Note: every value here is a machine-learned estimate of the named method's result; none was calculated or measured. Some random noise has been added.

Turning to the copper interstitial at the boundary between SiGe(100) and a film of V3Ge (remark: an idealized interface), the ML-estimated r2SCAN meta-GGA minimum segregation energy (interface minus semiconductor interior, at the most favourable site) amounts to -1.8 eV.
In the case of the Cu_i defect sitting between the a-PrYO3 film and the germanium(100) surface (remark: an idealized interface; a learned potential made the glass), the dopant segregation energy (best interface site relative to the semiconductor interior, negative if the interface is preferred) from ML-estimated r2SCAN meta-GGA is about -1.0 eV.
Here the segregation energy (negative when the best interface site is more stable than a site inside the semiconductor) for an extra nitrogen atom between lattice sites in the interfacial region of a-Ba0.8La0.2O1.1/silicon(100) (remark: an idealized interface; a learned potential made the glass) is given by ML-estimated r2SCAN meta-GGA as about -3.4 eV.
The segregation energy that ML-estimated r2SCAN meta-GGA assigns to substitutional zinc on the Si site at the interface of YGa2 on silicon(111) (remark: an idealized interface) is -2.28 eV.
With exchange and correlation described by ML-estimated r2SCAN meta-GGA, the best-site segregation energy (interface minus semiconductor interior) for a single iron interstitial at the interface of silicon(111) with an overlayer of BeAu (remark: an idealized interface) is -1.30 eV.
For interstitial hafnium at the interface of silicon(100) with an overlayer of vanadium digermanide (remark: an idealized interface), the dopant segregation energy (best interface site relative to the semiconductor interior, negative if the interface is preferred) expected from ML-estimated r2SCAN meta-GGA is -2.6 eV.
Q: What is the ML-estimated r2SCAN meta-GGA segregation energy per dopant atom for a substitutional arsenic atom in the interfacial region of vanadium monoboride (relaxed from COD 2107291)/germanium(100) (remark: an idealized interface)? A: -0.91 eV.
If you need the interface segregation energy (referenced to the dopant inside the semiconductor, negative if the best interface site attracts it) for the Hf_i defect located at the silicon(110)/tantalum (bcc) boundary (remark: an idealized interface), ML-estimated r2SCAN meta-GGA gives -3.1 eV.
Checked the ML-estimated r2SCAN meta-GGA interface segregation energy (lowest-energy interface site minus semiconductor bulk site) for zinc occupying one Si site where ditantalum boride meets silicon(111) (remark: an idealized interface) and got about -1.8 eV.
This section concerns interstitial gold at the interface of silicon(100) with an overlayer of a-In0.9P0.1O1.6 (remark: an idealized interface; a learned potential made the glass), whose segregation energy (minimum dopant energy over interface sites minus its energy within the semiconductor) in ML-estimated r2SCAN meta-GGA is about -2.1 eV.
For a system consisting of tellurium occupying one Si site located at the SiGe(110)/strontium monosilicide (relaxed from COD 1538529) boundary (remark: an idealized interface), the ML-estimated r2SCAN meta-GGA segregation energy (best interface site versus semiconductor bulk, negative values favour pile-up) is about -2.4 eV.
